Estimated by a model fitted to DFT

We ran surrogate r²SCAN+rVV10 on TaB(001)/LaSeF(10-10) (remark: this method failed a lab check: work of separation) and found that its interface separation energy is 1.3 J/m².

When YCu5(10-10)/NiAl(110) is calculated with surrogate r²SCAN+rVV10, the interface separation energy is 2.8 J/m².